A fitted model's guesses for known or invented materials:

ML-r²SCAN and r²SCAN+rVV10 gives Sn₂RbCl₅ (space group I4/mcm) a lattice contribution to the static dielectric constant of 29.2.
ML-r²SCAN+rVV10 predicts that ordered Ba₀.₈Ca₀.₂S (space group I4/mmm) has a T_Debye of 275 K.